Estimates for ideal, clean interfaces

ZrB2(0001)/Al(100) was studied in ML-estimated r2SCAN+rVV10, where its work of separation equals 3.93 J m-2.

Os(0001)/PtSi(011) was studied in ML-estimated r2SCAN+rVV10, where its work of separation equals 3.64 J m-2.

TaB2(10-11)/ScNi2(110) was studied in ML-estimated r2SCAN+rVV10, where its work of separation equals 3.76 J m-2.

Within ML-estimated r2SCAN+rVV10, K(100)/Ni(111) is found to have a work of separation of 0.92 J m-2.

PrPt2(100)/Sb2Se3(100) was studied in ML-estimated r2SCAN+rVV10 (remark: this method failed a lab check: work of separation), where its work of separation equals 1.94 J m-2.

ZrSi2(001)/CaZnF4(001) was studied in ML-estimated r2SCAN+rVV10 (remark: this method failed a lab check: work of separation), where its work of separation equals 0.95 J m-2.

Within ML-estimated r2SCAN+rVV10, YAg(110)/AlAsO4(01-12) (remark: this method failed a lab check: work of separation) is found to have a work of separation of 2.72 J m-2.

Within ML-estimated r2SCAN+rVV10, cubic ZnS(100)/Si(110) is found to have a work of separation of 1.58 J m-2.

P-3m1 Ta2C(0001) on I4/mcm V5Si3(101) was studied in ML-estimated r2SCAN+rVV10, where its work of separation equals 4.91 J m-2.

Within ML-estimated r2SCAN+rVV10, TiO(20-1)/Mg2Si(111) (remark: this method failed a lab check: work of separation) is found to have a work of separation of 1.1 J m-2.

Within ML-estimated r2SCAN+rVV10, ThN(100)/WN(10-10) is found to have a work of separation of 2.89 J m-2.

TiIr3(100)/CaHCl(001) was studied in ML-estimated r2SCAN+rVV10 (remark: this method failed a lab check: work of separation), where its work of separation equals 0.89 J m-2.